Approximate values: calculated results with some random noise added.

Going by approximate HSE06, the migration barrier along [1 0 0] for migration of the Sr$_{\mathrm{Ti}}$–V$_{\mathrm{Ti}}$ pair in anatase TiO$_2$ (I4$_1$/amd, no. 141, -6 charge state) (remark: The guest and the vacancy have formal charges of one sign, so they may repel, and be kept together only by the definition) should be about 2.0 eV.
Checked the approximate r2SCAN migration barrier along [0 0 1] for Pt migration by the interstitial mechanism in HfSiO4 (I41/amd, zircon-type, charge +2) and got 1.32 eV.
For reference, the approximate HSE06 three-dimensional migration energy for diffusion of interstitial Sn in rock-salt MgO (Fm$\bar{3}$m, no. 225, +2 charge state) is about 1.47 eV.
The approximate r2SCAN data give the three-dimensional migration energy for Mg migration by the vacancy mechanism in ZnTe (F-43m, zinc-blende, on Zn's site, paired with a vacancy of Zn, charge -2) as about 1.07 eV.
